Fe2AuZn (P4/mmm) by ML-r2SCAN → unscreened plasma energy of the conduction electrons 6.1 eV
B5Ni12Zn (Immm, No. 71) by ML-r2SCAN → unscreened plasma energy of the conduction electrons 2.6 eV
CePd6Rh (P4/mmm, No. 123) by ML-r2SCAN → unscreened plasma energy of the conduction electrons 3.2 eV
Ca4FeN (C2/c) by ML-r2SCAN → unscreened plasma energy of the conduction electrons 1.7 eV
NiPdTi4V2 (Pmmm, No. 47) by ML-r2SCAN → unscreened plasma energy of the conduction electrons 2.8 eV
AgCoCr2La (P1, No. 1) by ML-r2SCAN → unscreened plasma energy of the conduction electrons 2.1 eV
Hf3Pd4Sn4 (C2/m, No. 12) by ML-r2SCAN → unscreened plasma energy of the conduction electrons 2.7 eV
AgAs4La2Pd3 (P-4m2, No. 115) by ML-r2SCAN → unscreened plasma energy of the conduction electrons 3.5 eV
BaCuIrSn2 (P4/nmm, No. 129) by ML-r2SCAN → unscreened plasma energy of the conduction electrons 4.3 eV
InSn4Sr (Immm, No. 71) by ML-r2SCAN → unscreened plasma energy of the conduction electrons 5.2 eV
CuMgRhY (F-43m, No. 216) by ML-r2SCAN → unscreened plasma energy of the conduction electrons 5.9 eV
CoGaIr2Sc4 (R-3m, No. 166) by ML-r2SCAN → unscreened plasma energy of the conduction electrons 2.9 eV